Machine-learning estimates, not calculations

{"formula": "monoclinic HfO2", "case": "one Cd atom in place of a host Hf atom paired with a single Li interstitial at nearest-neighbour distance", "xc": "estimated HSE06", "remark": "shallow levels aren't counted", "transition level for 0/-1 relative to the VBM [eV]": 0.85}
{"formula": "4H-SiC", "case": "Al on C's site next to interstitial N", "xc": "ML-estimated HSE06", "remark": "shallow levels aren't counted", "+3/+2 charge-state transition energy above the VBM [eV]": 0.06}
{"formula": "GaN", "case": "Ag on interstitial sites with charge +1, wurtzite", "xc": "ML-predicted r2SCAN", "migration barrier [eV]": 0.65}